ML estimates for real and hypothetical materials:

ML-r²SCAN+rVV10 shifted to the HSE06 gap gives rubidium sodium tin telluride (RbNaSnTe₅) in I4/mcm a direct-transition absorption onset at α = 10 × 10⁴ cm⁻¹ of 1.52 eV. ML-r²SCAN shifted to the HSE06 gap gives cadmium hafnium sulfide (Cd₂Hf₃S₈) in C2/m a direct-transition absorption onset at α = 10 × 10⁴ cm⁻¹ of 2.90 eV.